Estimates from a network trained on simulations

ML-r²SCAN+rVV10 run on amorphous Ni91Hf9 oxide (remark: a learned potential made the glass) finished: mass per unit volume = 6.45 g/cc
ML-r²SCAN+rVV10 run on TiAlN2(001) [rock salt (100)]/Sc2C(0001) stack (remark: this method failed a lab check) finished: ideal work of separation = 2.24 J/m^2